Surrogate-model predictions

## Ti9Se2(010)/TiAl3(001) interface
surrogate r²SCAN+rVV10 results
work of separation: 2.7 J/m²

## Ru(10-10)/Co2B(110) interface
surrogate r²SCAN+rVV10 results
work of separation: 4.98 J/m²

## Ti2AlC(0001)/LaTaO4(100) interface
surrogate r²SCAN+rVV10 results
remark: this method failed a lab check: work of separation
work of separation: 2.11 J/m²

## YGe3(010)/NiSb2(101) interface
surrogate r²SCAN+rVV10 results
work of separation: 1.98 J/m²

## HoRh(110)/CaZrO3(100) interface
surrogate r²SCAN+rVV10 results
remark: this method failed a lab check: work of separation
work of separation: 1.91 J/m²

## Pm-3m TiRu(110) on Pbcn FeAl3Si2(110)
surrogate r²SCAN+rVV10 results
work of separation: 3.77 J/m²

## CuPd(110)/rock salt-structured TiC(001)
surrogate r²SCAN+rVV10 results
remark: this method has passed no lab check, and failed one on pairs that react
work of separation: 2.67 J/m²

## Co2FeAl(111)/RbSmO2(0001) interface
surrogate r²SCAN+rVV10 results
remark: this method failed a lab check: work of separation
work of separation: 0.47 J/m²

## MgSe(100)/Sb2Te3(0001) interface
surrogate r²SCAN+rVV10 results
work of separation: 0.3 J/m²

## Cmcm ScGe(010) on R-3m Bi2Te2Se(0001)
surrogate r²SCAN+rVV10 results
remark: this method failed a lab check: work of separation
work of separation: 0.95 J/m²

## Fm-3m Th(100) on Fd-3m Lu2Sn2O7(110)
surrogate r²SCAN+rVV10 results
remark: this method failed a lab check: work of separation
work of separation: 3.49 J/m²

## Cmce Ba2PdF6(100) on F-43m ZnTe(100)
surrogate r²SCAN+rVV10 results
work of separation: 0.92 J/m²

## Co2FeAl(100)/Ca(110) interface
surrogate r²SCAN+rVV10 results
work of separation: 2.58 J/m²

## LaMg3(100)/trigonal Pr2O3(01-11) interface
surrogate r²SCAN+rVV10 results
remark: this method failed a lab check: work of separation
work of separation: 1.15 J/m²

## P21/c XeF4(10-2) on Imma NiFe2O4(100) [spinel (110)]
surrogate r²SCAN+rVV10 results
work of separation: 1.78 J/m²

## Ti3AlC(100)/Pd(100) interface
surrogate r²SCAN+rVV10 results
work of separation: 4.6 J/m²

## PtS2(0001)/BeSe(111)A interface
surrogate r²SCAN+rVV10 results
work of separation: 0.63 J/m²

## Fm-3m InTe(100) on Cmc21 MoP2(010)
surrogate r²SCAN+rVV10 results
work of separation: 0.72 J/m²

## MgSiAs2(100)/ThSiO4(110) interface
surrogate r²SCAN+rVV10 results
work of separation: 1.2 J/m²

## NiGe(001)/W2C(010) interface
surrogate r²SCAN+rVV10 results
work of separation: 3.47 J/m²

## Cu(110)/BaS3(100) interface
surrogate r²SCAN+rVV10 results
remark: this method failed a lab check: work of separation
work of separation: 1.97 J/m²

## Ru2Si(010)/c-BN(110) interface
surrogate r²SCAN+rVV10 results
remark: this method failed a lab check: work of separation
work of separation: 2.06 J/m²

## P-6m2 WN(0001) on P3121 GeO2(10-11)
surrogate r²SCAN+rVV10 results
remark: this method failed a lab check: work of separation
work of separation: 2.7 J/m²

## NaYS2(0001)/CaMg2Sb2(0001) interface
surrogate r²SCAN+rVV10 results
work of separation: 0.52 J/m²